Neural-network predictions

Calculations on amorphous Ge₁₅Si₁₀Te₇₅ with ML-r²SCAN+rVV10 (remark: a learned potential made the glass) yield a Young's modulus of 18.8 GPa.
With ML-r²SCAN+rVV10, we obtain for amorphous Ga₁₀Sb₂₆Se₁₃Te₅₁ (remark: a learned potential made the glass) a Young's modulus of 21.3 GPa.
With ML-DFT (r2SCAN), we obtain for amorphous B₁₆N₁₆Zr₆₈ (remark: a learned potential made the glass; the modulus is about 15% above a fully relaxed glass's) a Young's modulus of 124 GPa.
With ML-r²SCAN+rVV10, we obtain for amorphous B17H33N34C16 at 1.753 g/cm³ (remark: a learned potential made the glass) a Young's modulus of 80 GPa.
Calculations on amorphous Si–C–N–H (30 at.% Si, 32 at.% C, 11 at.% N and 27 at.% H, mass density 1.626 g cm⁻³) with ML-r²SCAN+rVV10 (remark: a learned potential made the glass) yield a Young's modulus of 73 GPa.
Calculations on amorphous Si₀.₇₅In₀.₂₅O₁.₈₇₅ with ML-r²SCAN+rVV10 (remark: a learned potential made the glass) yield a Young's modulus of 67 GPa.
With ML-r²SCAN+rVV10, we obtain for amorphous Ga₁₈Se₅₆Si₆Te₂₀ (remark: a learned potential made the glass) a Young's modulus of 20.8 GPa.
Calculations on amorphous B₇Co₈₉P₄ with ML-DFT (r2SCAN) (remark: a learned potential made the glass; the modulus is about 15% above a fully relaxed glass's) yield a Young's modulus of 158 GPa.
With ML-r²SCAN+rVV10, we obtain for amorphous S₆₄Sn₁₉Ti₁₇ (remark: a learned potential made the glass) a Young's modulus of 34.7 GPa.
With ML-r²SCAN+rVV10, we obtain for amorphous Zn₀.₆₃Ge₀.₃₄Ga₀.₀₃O₁.₃₅₅ (remark: a learned potential made the glass) a Young's modulus of 82 GPa.
Calculations on amorphous Ta₀.₅₄Bi₀.₄₆O₂.₀₄ with ML-r²SCAN+rVV10 (remark: a learned potential made the glass) yield a Young's modulus of 68 GPa.
With ML-r²SCAN+rVV10, we obtain for amorphous Zr₀.₈₂La₀.₁₂Ti₀.₀₆O₁.₉₄ (remark: a learned potential made the glass) a Young's modulus of 130 GPa.